Calculated results with some random noise added

| crystal | case | method | remark | complex binding energy (neutral defects, energy cost of separating the pair) [eV] |
|---|---|---|---|---|
| zinc-blende SiGe | B(Ge)–V(Ge) center, ordered alloy structure | approximate HSE06 | B_Ge–v_Ge(0) can rearrange into a lower defect; v_Ge(0) can rearrange into a lower defect | 0.64 |